Machine-learning estimates, not calculations

{"compound": "Pnma Cr3C2(101) on I-42m Cu2ZnGeSe4(101)", "method": "ML-estimated r²SCAN+rVV10", "remark": "this method failed a lab check: work of separation", "work of separation W_sep [J/m²]": 2.6}
{"compound": "PtSn2(110)/Ti6O(10-10)", "method": "ML-estimated r²SCAN+rVV10", "work of separation W_sep [J/m²]": 3.1}
{"compound": "CaTi2O4(010)/B6P(0001)", "method": "ML-estimated r²SCAN+rVV10", "remark": "this method failed a lab check: work of separation", "work of separation W_sep [J/m²]": 3.5}
{"compound": "LaPb3(110)/YB2(11-20)", "method": "ML-estimated r²SCAN+rVV10", "work of separation W_sep [J/m²]": 1.8}